Surrogate-model predictions

formula & method & remark & work of separation [J/m2] \\
\hline
film of monoclinic CuAl(10$\bar{1}$) on cubic Yb(110) & surrogate r2SCAN+rVV10 & - & 2.29 \\
P4/mmm CoPt(100) on Pm-3m KMgF3(100) & surrogate r2SCAN+rVV10 & this method failed a lab check: work of separation & 0.87 \\
film of tetragonal NbP(101) on trigonal La$_2$O$_3$(0001) & surrogate r2SCAN+rVV10 & this method failed a lab check: work of separation & 1.51 \\
film of face-centered cubic Au(111) on body-centered cubic Ta(100) & surrogate r2SCAN+rVV10 & - & 4.14 \\
Fm-3m PaAs(100) on F-43m TiPtGe(100) & surrogate r2SCAN+rVV10 & this method failed a lab check: work of separation & 3.01 \\
film of bct In(101) on cubic ThO$_2$(111) & surrogate r2SCAN+rVV10 & this method failed a lab check: work of separation & 0.61 \\
cubic CrN (100) deposited on hexagonal BaNiO3 (10-10) & surrogate r2SCAN+rVV10 & - & 0.83 \\
interface between Pb(111) and rock salt-type NbC(001) & surrogate r2SCAN+rVV10 & this method has passed no lab check, and failed one on pairs that react & 0.95 \\
Fddd Sc2Te3(001) on Pnma LaScO3(001) & surrogate r2SCAN+rVV10 & - & 1.49 \\
film of rhombohedral CuGaO$_2$(11$\bar{2}$0) on tetragonal ZnF$_2$(100) & surrogate r2SCAN+rVV10 & - & 1.18 \\
film of hexagonal Hf$_5$Ge$_3$(10$\bar{1}$0) on cubic PtP$_2$(110) & surrogate r2SCAN+rVV10 & this method failed a lab check: work of separation & 3.71 \\
interface between Re(0001) and B-terminated aluminium diboride-type ScB$_2$(0001) & surrogate r2SCAN+rVV10 & this method has passed no lab check, and failed one on pairs that react & 6.16 \\
film of cubic CoSi$_2$(110) on hexagonal Hf$_5$Si$_3$(10$\bar{1}$0) & surrogate r2SCAN+rVV10 & - & 4.02 \\
film of tetragonal Ti$_5$Si$_4$(001) on cubic TiC(100) & surrogate r2SCAN+rVV10 & - & 3.03 \\
interface between Rh(111) and MnP-type NiSi(210) & surrogate r2SCAN+rVV10 & this method has passed no lab check, and failed one on pairs that react & 4.21 \\
interface between Rh(001) and fluorite-type SrF$_2$(110) & surrogate r2SCAN+rVV10 & this method failed a lab check: a work of adhesion's change between two substrates & 0.61 \\
film of CuAu-type NbIr(101) on trigonal GaPO$_4$(10$\bar{1}$0) & surrogate r2SCAN+rVV10 & this method failed a lab check: work of separation & 1.37 \\
P4/mmm MnGa(001) on Fm-3m Rb2SnCl6(100) & surrogate r2SCAN+rVV10 & this method failed a lab check: work of separation & 0.57 \\
film of tetragonal CuAlSe$_2$(101) on tetragonal Sr$_2$TiO$_4$(110) & surrogate r2SCAN+rVV10 & - & 1.48 \\
R32 Ni3Se2(10-11) on F-43m NbFeSb(100) & surrogate r2SCAN+rVV10 & this method failed a lab check: work of separation & 2.14 \\
film of C15 PrPt$_2$(100) on monoclinic ZnAs$_2$(100) & surrogate r2SCAN+rVV10 & this method failed a lab check: work of separation & 2.04 \\
film of bct In(110) on tetragonal LaOBr(001) & surrogate r2SCAN+rVV10 & this method failed a lab check: work of separation & 0.24 \\
film of tetragonal TiAl$_3$(112) on tetragonal CuAl$_2$(110) & surrogate r2SCAN+rVV10 & - & 2.56 \\
film of tetragonal CuAu(001) on cubic NaCl(100) & surrogate r2SCAN+rVV10 & this method failed a lab check: work of separation & 0.51 \\
P63/mmc Mo2GaC(10-12) on P63/mmc NbSe2(0001) & surrogate r2SCAN+rVV10 & - & 1.57 \\
film of hexagonal perovskite Ba$_5$Ta$_4$O$_{15}$(0001) on 4H-CdBr$_2$(0001) & surrogate r2SCAN+rVV10 & - & 0.26 \\
film of body-centered cubic Ta(111) on tetragonal InPS$_4$(100) & surrogate r2SCAN+rVV10 & this method failed a lab check: work of separation & 3.26 \\
film of cubic YPd$_3$(110) on orthorhombic Pd$_3$Te$_2$(010) & surrogate r2SCAN+rVV10 & - & 2.7 \\
film of hexagonal AlB$_2$(0001) on NiAs-type RhTe(10$\bar{1}$0) & surrogate r2SCAN+rVV10 & - & 2.24 \\
rhombohedral CaCO3 (0001) deposited on rhombohedral RbLaS2 (0001) & surrogate r2SCAN+rVV10 & - & 0.33 \\
film of hexagonal PdTe(0001) on orthorhombic GeSe(001) & surrogate r2SCAN+rVV10 & this method failed a lab check: work of separation & 0.93 \\
film of face-centered cubic Au(110) on cubic GaAs(111)B & surrogate r2SCAN+rVV10 & this method failed a lab check: work of separation & 1.91 \\